# Machine-learning estimates for real and hypothetical materials

ML-r2SCAN gives melt-quenched amorphous Fe-B-Nb (16 at.% B and 15 at.% Nb, balance Fe) (remark: a learned potential made the glass) a ΔE<sub>f</sub> of 0.1 eV/atom. ML-r2SCAN+rVV10 gives glassy Zn<sub>35.6</sub>Si<sub>7.4</sub>Zr<sub>6.4</sub>O<sub>25.3</sub>N<sub>25.3</sub> (remark: a learned potential made the glass) a ΔE<sub>f</sub> of -1.4 eV/atom. ML-r2SCAN+rVV10 predicts that glassy Al<sub>3</sub>Se<sub>5</sub>S<sub>2</sub> (remark: a learned potential made the glass) has a ΔE<sub>f</sub> of -0.7 eV/atom. ML-r2SCAN+rVV10 predicts that glassy (B<sub>0.67</sub>Y<sub>0.24</sub>Al<sub>0.09</sub>)<sub>2</sub>O<sub>3</sub> (remark: a learned potential made the glass) has a ΔE<sub>f</sub> of -3.0 eV/atom. ML-r2SCAN+rVV10 gives amorphous La38Mg34Hf28 oxide (remark: a learned potential made the glass) a ΔE<sub>f</sub> of -3.5 eV/atom. ML-r2SCAN+rVV10 gives amorphous In62Mo28Zn10 oxide (remark: a learned potential made the glass) a ΔE<sub>f</sub> of -2.0 eV/atom. ML-r2SCAN+rVV10 predicts that amorphous Hf48Te28Ti24 oxide (remark: a learned potential made the glass) has a ΔE<sub>f</sub> of -2.9 eV/atom. ML-r2SCAN+rVV10 gives glassy Te-Si-Ge (21 at.% Si and 11 at.% Ge, balance Te) (remark: a learned potential made the glass) a ΔE<sub>f</sub> of 0.0 eV/atom. ML-r2SCAN+rVV10 gives amorphous 78.7SiO$_{2}$·9.3Al$_{2}$O$_{3}$·12CaO (remark: a learned potential made the glass) a ΔE<sub>f</sub> of -3.1 eV/atom. ML-r2SCAN+rVV10 gives amorphous Te71Zr29 oxynitride with 81% N (remark: a learned potential made the glass) a ΔE<sub>f</sub> of -0.6 eV/atom. ML-r2SCAN+rVV10 predicts that glassy zirconium tantalum hafnium titanium oxide (Zr<sub>0.37</sub>Ta<sub>0.26</sub>Hf<sub>0.22</sub>Ti<sub>0.15</sub>O<sub>2.13</sub>) (remark: a learned potential made the glass) has a ΔE<sub>f</sub> of -3.4 eV/atom. ML-r2SCAN+rVV10 predicts that glassy boron magnesium lanthanum potassium oxide (B<sub>0.59</sub>Mg<sub>0.27</sub>La<sub>0.08</sub>K<sub>0.06</sub>O<sub>1.305</sub>) (remark: a learned potential made the glass) has a ΔE<sub>f</sub> of -2.8 eV/atom.